Estimated by a model fitted to DFT

ML-predicted HSE06 run on polar orthorhombic HfO2, indium replacing a hafnium atom next to an extra, interstitial oxygen atom (remark: shallow levels aren't counted) finished: transition level above valence band (+2/+1) = 0.52 eV
ML-predicted HSE06 run on beta-Ga2O3, Nb atom occupying a Ga site beside In at a Ga site (remark: shallow levels aren't counted) finished: ε(+1/0) − E_V = 3.59 eV
estimated HSE06 run on baddeleyite (ZrO2), Lu occupying one Zr site with W occupying one Zr site as its nearest neighbour (remark: shallow levels aren't counted) finished: energy of the 0/-1 transition above the valence band top = 3.73 eV
ML-estimated HSE06 run on hexagonal GaN, interstitial Cl atom next to one S atom in place of a host N atom (remark: shallow levels aren't counted) finished: transition level for +1/0 relative to the VBM = 1.96 eV
ML-predicted DFT-HSE06 run on 4H-SiC (P63mc), Au on Si's site next to interstitial vanadium (V, which isn't a vacancy) (remark: shallow levels aren't counted) finished: double donor level (1+/2+) above Ev = 0.44 eV
estimated HSE06 run on θ-Al2O3, substitutional silicon on the aluminum sublattice beside substitutional boron on the aluminum sublattice (remark: shallow levels aren't counted) finished: transition level for +1/-1 relative to the VBM = 5.88 eV
ML-HSE06 run on quartz (SiO2) (P3221), Re on Si's site next to interstitial K (remark: shallow levels aren't counted) finished: transition level for 0/-1 relative to the VBM = 7 eV